{"compound": "CuPdBa", "space_group": "#74", "system": "Pd–Ba antisite pair, charge: 0", "method": "ML-r2SCAN meta-GGA", "formation energy of a close antisite pair [eV]": 2.2}
{"compound": "MoInNiO6", "space_group": "#102", "method": "ML-r2SCAN+U", "remark": "without LO-TO splitting", "ω_max(Γ) [cm^-1]": 804}
{"compound": "Bi12In19AlO48", "space_group": "P1", "method": "ML-r2SCANh", "estimated band gap E_g [eV]": 3.6}
{"compound": "Bi4Y3LaS12(11-20) surface", "space_group": "#186", "method": "an ML model of the study of adsorption in HSE06 (starting from r2SCAN+rVV10's structures)", "HSE06-calculated hydrogen adsorption energy ΔE_H [eV]": 0.3}